Estimates, from a fitted model

ML-estimated highest phonon frequency [cm-1]
Li9PC2Se2N6, 1900
NdIn2Rh, 190
F2, 1100
Mg2As1.57P0.43O7, 1100
Cs2AgTlCl6 [Fm-3m], 270
CN0.9S2.1BrO6, 2000
Ca0.31Pb0.3572Zn0.0228Ba0.31F2, 420
K9Li2Be2SbP4, 790
PrAl3B4O12, 1400
EuSi, 300
Be0.9Fe0.1O, 1000
Rb2Cr2NiO8, 930
Y2BiCoO6, 670
K3BaO8, 1000
VNbO4, 820
NbPO, 600
Cr6Fe2NiO12, 690
Si0.94Ge0.06O2 [P41212], 1200
Zr0.8Ti0.2N0.93, 550
SrCo2, 240
Ba4CN4, 1700
Ga2VSe4, 340
BaHf(GeO3)3, 930
HNb(SiO3)3 [P-6c2], 1700
Si0.62Ge0.38, 480
Mg0.19Fe0.81CO3, 1500
InAgCl4O12, 1100
CrGeSe3, 350
Sr0.94Ce0.06S6, 500
Li2MgO2 [Cmc21], 600
SrOs4Se12, 280